Wherever a method is named below, the value is a machine-learned estimate of what it would give, not a calculation or measurement. Some random noise has been added.

We report the ML-predicted r2SCAN+rVV10 work of adhesion (energy per area to part the interface into relaxed surfaces, leaving the impurity where the energy is lower) for Bi(0001) deposited over B impurities at 1.4e15 cm⁻² on MgB-ended aluminium diboride-type MgB2(10-14) (remark: this method has passed no lab check, and failed one on pairs that react) as 0.9 J/m2.
Checked the ML-predicted HSE06 complex binding energy (sum of the two neutral formation energies minus that of the neutral pair) for Si at a site normally held by Cd next to Cr substituting for Cd in zinc-blende CdTe and got about 0.49 eV.
The short answer is that the ML-predicted HSE06 binding energy for the Pt_La substitutional defect directly beside substitutional Li on the Al site in rhombohedral LaAlO3 (remark: all defects neutral) is about 0.45 eV.
The ML-predicted r2SCAN result for the segregation energy (final minus initial energy as the dopant leaves the semiconductor interior for the best interface site) of the Zn_Si substitutional defect at the interface of CoSi on Si(110) (remark: an idealized interface) is -1.8 eV.
Checked the ML-predicted r2SCAN relaxed separation energy per unit area for Al3Sc(111) on YOF(0001) (rhombohedral oxyfluoride structure) with F impurities at 9.2e14 cm⁻² trapped beneath the film (remark: not checked against measurements) and got about 0.5 J/m2.
ML-predicted r2SCAN predicts the relaxed separation energy per unit area for Ga(010) on TiO2(110) (rutile structure) with S at 4.4 atoms per nm² where the two meet (remark: not checked against measurements) to be about 0.71 J/m2.
The entry for one O atom in place of a host F atom adjacent to an interstitial Mo atom in fluorite CaF2 records the ML-predicted HSE06 pair binding energy (energy of the isolated neutral defects minus that of the neutral pair) as 6.58 eV.
Our ML-predicted r2SCAN+rVV10 estimate of the relaxed adhesion energy (work per area to split the interface, minimized over which surface keeps the impurity) for the Pt(111)/B-ended ReB2(0001) (rhenium diboride structure) junction incorporating 5.9 atoms/nm² of O (remark: this method has passed no lab check, and failed one on pairs that react) is 1.9 J/m2.
The short answer is that the ML-predicted HSE06 defect-pair binding energy (all species neutral, positive for attraction) for a complex of an interstitial O atom and the Nb_i defect at nearest-neighbour separation in Ge is 0.8 eV.
The table lists the ML-predicted r2SCAN interfacial segregation energy for Lu5Si3 on Ge(001) with vanadium at an interstitial site at the interface (remark: an idealized interface) as -2.98 eV.
Evaluating the relaxed work of separation (cost per unit area of detaching the film, with the impurity on the more favourable face) for the Au(111)-on-rutile-type OsO2(110) interface carrying H impurities at 2.8e14 cm⁻² (remark: this method has passed no lab check, and failed one on pairs that react) with ML-predicted r2SCAN+rVV10 gives 1.1 J/m².
As for an interface between ScRu (relaxed from COD 1523180) and Si(111) containing S at a site normally held by Si (remark: an idealized interface), the dopant segregation energy (positive if the dopant prefers the semiconductor interior to every interface site) with ML-predicted r2SCAN comes out at -2.8 eV.
For one Sb atom in place of a host O atom and the V_O defect side by side in hafnon, HfSiO4, ML-predicted HSE06 gives the defect binding energy (pair and separate parts all uncharged, positive means bound) as 3.1 eV.
Note that the ML-predicted HSE06 binding energy (drop in energy from two distant neutral defects to one neutral pair) for an extra W atom between lattice sites as a nearest neighbour of one Ti atom in an interstitial position in silicon is 0.81 eV.
